Estimated by a model fitted to DFT

{"formula": "P63mc InN(10-10) on I4/mcm SrS2(112)", "xc": "ML-estimated r²SCAN+rVV10", "work of separation [J/m²]": 1.76}
{"formula": "cubic Cs2PbCl6(100)/trigonal SrSb2O6(10-12) junction", "xc": "ML-estimated r²SCAN+rVV10", "work of separation [J/m²]": 0.34}
{"formula": "hexagonal YSi2(10-11)/orthorhombic Co2Si(100) junction", "xc": "ML-estimated r²SCAN+rVV10", "work of separation [J/m²]": 3.92}
{"formula": "Ni(111)–N-ended Ta2N(0001) interface", "xc": "ML-estimated r²SCAN+rVV10", "remark": "this method has passed no lab check, and failed one on pairs that react", "work of separation [J/m²]": 3.09}